{"compound": "Ag", "system": "manganese dissolved at low concentration", "method": "ML-r²SCAN", "solution enthalpy referenced to the pure solute element [eV]": 0.21}
{"compound": "PdPb2/O-terminated diamond (110) interface", "method": "ML-r²SCAN", "interfacial energy σ [J m-2]": 1.71}